# Learned estimates of DFT results (not first-principles results)

Within ML-DFT-r2SCAN, LaIn3Bi10Ru6 [P-1] is found to have a formation enthalpy of -0.11 eV/atom.

Within ML-DFT-r2SCAN, NbCrB4 [P6/mmm] is found to have a formation enthalpy of -0.56 eV/atom.

Within ML-r2SCAN+rVV10, Bi7SbN4Cl12 [P2] is found to have a formation enthalpy of -0.82 eV/atom.

Zr3Ti3ZnSb [R3] was studied in ML-r2SCAN+rVV10, where its formation enthalpy equals -0.30 eV/atom.

ordered Mg0.125Zn0.875Br [P63mc] was studied in ML-DFT-r2SCAN, where its formation enthalpy equals -0.81 eV/atom.

SrCoGe2O6 [P63/mmc] was studied in ML-r2SCAN+U, where its formation enthalpy equals -2.12 eV/atom.

Within ML-r2SCAN+rVV10, EuGa2Te4 [Cccm] is found to have a formation enthalpy of -0.83 eV/atom.

Within ML-DFT-r2SCAN, VSi28C3 [Pmmn] is found to have a formation enthalpy of 0.08 eV/atom.

Within ML-DFT-r2SCAN, MoSi2O7 [C2] is found to have a formation enthalpy of -2.59 eV/atom.

Within ML-optB86b-vdW, Sr2CaAs6 [P63/mmc] is found to have a formation enthalpy of -0.74 eV/atom.

NiZr2Se6 [C2/m] was studied in ML-r2SCAN+rVV10, where its formation enthalpy equals -1.07 eV/atom.

Within ML-r2SCAN+U, TiTaO2 [P4/nbm] is found to have a formation enthalpy of -2.38 eV/atom.